Machine-learning estimates, not calculations

Task: estimate the ML-HSE06 result for In_C + V_C complex in the -1 charge state in 4H-SiC.
Answer: hopping barrier for long-range diffusion 4.92 eV